Properties predicted by machine learning for possibly hypothetical materials (not calculations)

Y3Mg3RhCuPd in P-6 by ML-r2SCAN → bulk modulus K 73 GPa
F-43m GaSb(110) on R-3m RbDyO2(0001) by ML-r2SCAN+rVV10 with HSE06 band edges (remark: 4f levels left out) → band offset VBM(GaSb) − VBM(RbDyO2) 0.17 eV
junction between KTaO3 and Ba0.5Sr0.5Hf0.75Ti0.25O3 (substrate: NdScO3(001)) by an ML model of a dielectric-dependent hybrid+SOC (remark: this method failed a lab check) → band offset VBM(KTaO3) − VBM(Ba0.5Sr0.5Hf0.75Ti0.25O3) 0.13 eV
Lu3Ir in Pnma by ML-r2SCAN → plasma frequency 1.96 eV
Sr4BaO5 in I-4 by ML-r2SCAN → E_f -2.84 eV per atom
Rb2NiSe3 in Cmcm by ML-r2SCAN → hole effective mass 2.85 m_e
Pnma SrSnO3(010) on P43212 ZnP2(001) by ML-r2SCAN+rVV10 (remark: this method failed a lab check) → work per unit area to separate the interface into two free surfaces 1.32 J/m²
amorphous aluminum-tungsten-boron (36 at.% Al, 6 at.% W and 58 at.% B) by ML-r2SCAN (remark: a learned potential made the glass) → mass density ρ_m 4.79 g/cm³
LiCrBr4(120) slab in P2/c by ML-r2SCAN → hydrogen adsorption energy calculated with the r²SCAN functional 0.36 eV
Ba2EuSbO6(100) slab in P2_1/c by ML-r2SCAN → ionization energy 4.78 eV
Na2Hf5N6 in R-3m by ML-LAK → E_f -1.57 eV per atom
ScTi4C5 in Cmc2_1 by ML-r2SCAN → electron-phonon resistivity at 300 K 19.4 micro-ohm cm
La35PrNdTe30As7 in Imm2 by ML-r2SCAN+rVV10 → shear elastic modulus 29.7 GPa
MgRh/Cd2SeTe(110) interface by ML-r2SCAN → γ_int 0.09 J/m²
AuSn5Ge4 in I4/mmm by ML-r2SCAN+rVV10 → predicted electronic band gap 0.00 eV
K2CuAgTe4 in Cc, at 300 K by ML-r2SCAN+rVV10 → κ_lat without phonon-isotope scattering 0.40 W/mK
Sr4CaZn11In4Ag3 in Cmmm by ML-r2SCAN → E_f -0.27 eV per atom
Ca2Tm8Si4C3S16 in P-1 by ML-r2SCAN → ε(0) 16.6
a-Si19.5La16.6O63.9 by ML-r2SCAN+rVV10 (remark: a learned potential made the glass) → elastic modulus 75 GPa
PrCu2P3 in P6/mmm by ML-r2SCAN → electron-phonon resistivity at 300 K 31.5 micro-ohm cm
TaAg12Br10Cl5 in C222_1 by ML-r2SCAN and r2SCAN+rVV10 → ε(0) 7.5
CuAlTe2 in P-4m2, Al_i center by ML-r2SCAN with HSE06 band edges (remark: further charges may be stable) → trap level E_t − E_v (0/−) 1.58 eV
NaSbO3/BaSnO3 on SrTiO3(001) by an ML model of a dielectric-dependent hybrid+SOC (remark: this method failed a lab check) → band offset CBM(BaSnO3) − CBM(NaSbO3) 0.69 eV
CuZn2AlSe4 in I-42m, Zn_Al center by ML-r2SCAN with HSE06 band edges (remark: further charges may be stable) → trap level E_t − E_v (0/−) 0.25 eV